Estimates, from a fitted model

For each compound: ML-estimated enthalpy of formation [eV/atom]; ML-estimated incompressibility [GPa]; ML-estimated Hill shear modulus [GPa]; ML-estimated characteristic Debye temperature [K]
Mo2GaKO8: -2.1 30.8 20.0 304
MgLi3H5: -0.36 33.4 31.7 761
PtF2: -1.2 106 24.1 224
ReAl5CeO11: -3.2 181 89 615
B2O5: -1.6 16.9 15.2 381
Pr0.95Ce0.05O2: -3.4 183 73 419
Ca3Pt: -0.61 35.8 14.2 201
Pt2Mo2Ga24Li: -0.24 87 41.1 275
SnTi3S8: -1.2 45.1 27.4 308
Cl2O5: -0.03 10.7 7.2 206
TiAgOAs: -1.3 96 39.0 270
O5SZn3: -1.7 75 27.5 356
Pd5Mg (P6/mmm, #191): -0.28 157 53 300
TlAgS2: -0.19 45.5 13.7 169
HgH6SeO7: -0.9 28.6 9.2 222
Y2Se2O9: -2.2 105 46.0 426
Ce2Si2S7: -1.6 51 24.0 289
Mn3Ru5: -0.06 212 111 424
NaRb2PO4: -2.5 41.5 19.2 309
Pd16Se7: -0.24 130 31.6 215
CoH3: 0.09 97 68 644
PrH3Se3: -0.9 27.2 14.3 206
Ca0.6Cu0.4O: -2.3 115 69 505
CuI2: -0.23 17.6 8.8 134
LuO2: -3.3 185 81 401
SrY2F8: -4.4 89 42.4 406
FAl2Au: -1.3 105 39.8 287
Ag3In2: -0.06 75 22.0 189
Ba2LiNbCdN4: -0.9 81 43.9 321
SrH10SO9: -1.4 27.7 12.0 349
Ti0.96Mo0.04C0.91: -1.0 241 191 908
ScBr3: -2.0 15.5 10.0 165